Estimates for ideal, clean interfaces

a film of Ti$_2$GaC(10-10) on TiO$_2$(110) [P4$_2$/mnm] was studied in surrogate r2SCAN+rVV10 (remark: this method failed a lab check: work of separation), where its work of separation equals 1.9 J/m².

Within surrogate r2SCAN+rVV10, a film of MgAl$_2$Se$_4$(0001) on cubic ZnS(111)B is found to have a work of separation of 0.25 J/m².

a film of TaNi$_2$(001) on Ta$_2$Te$_3$(20-1) was studied in surrogate r2SCAN+rVV10, where its work of separation equals 1.5 J/m².

a film of YNi$_2$(100) on Ti$_2$InN(0001) was studied in surrogate r2SCAN+rVV10, where its work of separation equals 3.81 J/m².

Pm-3m YPd3(100) on Cmcm LaRh(010) was studied in surrogate r2SCAN+rVV10, where its work of separation equals 3.09 J/m².

Within surrogate r2SCAN+rVV10, the Sr(001)/Mo$_2$N(001) interface (remark: this method has passed no lab check, and failed one on pairs that react) is found to have a work of separation of 1.62 J/m².

Within surrogate r2SCAN+rVV10, a film of Fe(110) on HfB$_{12}$(100) is found to have a work of separation of 4.84 J/m².

Within surrogate r2SCAN+rVV10, a film of HfMo$_2$(111) on rock-salt NbN(100) is found to have a work of separation of 3.51 J/m².

Within surrogate r2SCAN+rVV10, a film of CuTe(001) on InS(010) (remark: this method failed a lab check: work of separation) is found to have a work of separation of 0.26 J/m².

a film of InTe(100) on HoTl(100) was studied in surrogate r2SCAN+rVV10, where its work of separation equals 2.07 J/m².

Within surrogate r2SCAN+rVV10, a film of BaAg$_2$(112) on MgAg(110) is found to have a work of separation of 1.42 J/m².

Within surrogate r2SCAN+rVV10, Ta(110) on Ta-ended Ta2B(001) (CuAl2 structure) (remark: this method has passed no lab check, and failed one on pairs that react) is found to have a work of separation of 4.96 J/m².

Within surrogate r2SCAN+rVV10, a film of In(001) on LiF(100) (remark: this method failed a lab check: work of separation) is found to have a work of separation of 0.22 J/m².

a film of LiCl(100) on RbBr(100) was studied in surrogate r2SCAN+rVV10, where its work of separation equals 0.26 J/m².

Within surrogate r2SCAN+rVV10, the Bi(0001)/Mo$_5$Si$_3$(101) interface (remark: this method has passed no lab check, and failed one on pairs that react) is found to have a work of separation of 1.75 J/m².

Within surrogate r2SCAN+rVV10, a film of Ag(110) on HfH$_2$(101) is found to have a work of separation of 1.93 J/m².